Values estimated by a neural network for real and hypothetical materials (not calculations):

| compound | space group | functional | modulus of rigidity [GPa] |
|---|---|---|---|
| Ca₃Cu₄ | R3̄ | ML-r2SCAN | 20 |
| Y₃Mg₈Sc₅Cu₃Ag₁₂ | P2/m | ML-r2SCAN | 28 |
| LaAuTe₂ | Pbcm | ML-r²SCAN+rVV10 | 23 |
| BiIrO(MnO₄) | P2₁/c | ML-r2SCAN | 57 |
| Tl2H2SeO | Pnma | ML-r2SCAN | 7 |
| Ti₁₇CrO₃ | R3m | ML-r2SCAN | 66 |
| Hf2ScRh3Au3 | P4/nmm | ML-r2SCAN | 62 |
| La2Pt2Y3 | C2/m | ML-r2SCAN | 23 |
| RbBaPaO₄ | I4mm | ML-r2SCAN | 34 |
| Ti₆ZnGa₂ | C2/m | ML-PBEsol | 55 |
| Ba₄Ca₄HfH₈N₆ | P1̄ | ML-r2SCAN | 24 |
| CeNiP | P6̄m2 | ML-r2SCAN | 57 |